Estimates, from a fitted model

Columns: ML-estimated band-gap energy [eV]; ML-estimated shear modulus [GPa]; ML-estimated compression modulus [GPa]
La6Er2ZnS13, 2.49 32.9 72
Co0.83Zn0.17O, 2.85 63 174
(NRb4)2ZnBr4, 1.83 7.4 16.3
Au4Si3S6O6, 2.31 14.3 22.4
In2CuSe4, 0.98 18.1 38.0
Ca5As3H, 1.41 33.6 50
PbTe0.94C0.06 (space group Fm-3m, #225), 0.32 23.1 40.6
Bi2PSe, 0.32 18.9 46.1